Estimates for ideal, clean interfaces

Calculations on hexagonal PtSn(10-10) on an orthorhombic LaRh(010) substrate with estimated r2SCAN+rVV10 yield a work of separation per unit area of 2.21 J/m2.

With estimated r2SCAN+rVV10, we obtain for anti-ThCr2Si2-type Gd2BiO2(103) on a hexagonal WC(10-10) substrate a work of separation per unit area of 1.77 J/m2.

With estimated r2SCAN+rVV10, we obtain for hexagonal YGa2(10-11) on a hexagonal Ti(0001) substrate a work of separation per unit area of 3.11 J/m2.

Calculations on cubic CoGa(110) on a trigonal Co2AlSi2(11-20) substrate with estimated r2SCAN+rVV10 yield a work of separation per unit area of 3.14 J/m2.

Calculations on P63/mmc Ti3AlC2(0001) on P63mc PbI2(0001) with estimated r2SCAN+rVV10 (remark: this method failed a lab check: work of separation) yield a work of separation per unit area of 1.42 J/m2.

With estimated r2SCAN+rVV10, we obtain for P4/mmm BaNb7O9(001) on Fdd2 Y3Ge5(001) a work of separation per unit area of 0.98 J/m2.

With estimated r2SCAN+rVV10, we obtain for P42/mnm TiO2(100) on I4/mmm Ca4Bi2O(001) a work of separation per unit area of 0.97 J/m2.

With estimated r2SCAN+rVV10, we obtain for P4/mmm NbRu(101) on P-3m1 Ag2F(10-10) a work of separation per unit area of 2.88 J/m2.

With estimated r2SCAN+rVV10, we obtain for body-centered cubic W(100) on a rhombohedral Y6WO12(01-12) substrate (remark: this method failed a lab check: work of separation) a work of separation per unit area of 2.34 J/m2.

Calculations on cubic SrO(100) on an orthorhombic MgTi2O5(110) substrate with estimated r2SCAN+rVV10 yield a work of separation per unit area of 0.99 J/m2.

Calculations on MgCu2-type YNi2(111) on a pyrite-type PdAs2(111) substrate with estimated r2SCAN+rVV10 yield a work of separation per unit area of 3.91 J/m2.

With estimated r2SCAN+rVV10, we obtain for Pm-3m BaNbO3(111) on Immm RbO(011) (remark: this method failed a lab check: work of separation) a work of separation per unit area of 0.61 J/m2.